The F_O defect in O3PbTi (space group P4mm) was studied in ML-HSE06 (remark: further charges may be stable), where its transition level above valence band (+1/0) equals 2.50 eV. the cubic Mg2Si(110)/monoclinic Cu2GeSe3(010) heterojunction was studied in ML-r²SCAN+rVV10 with HSE06 band edges, where its valence offset (film less substrate) equals 0.18 eV. CdSb2Sr2 (space group Cmc21) was studied in ML-HSE06, where its electronic permittivity equals 9.8. Within ML-r2SCAN, the Co3Fe3MnNi2Sb7(2 0 1) surface (space group P4/nmm) is found to have a work function of 4.51 eV.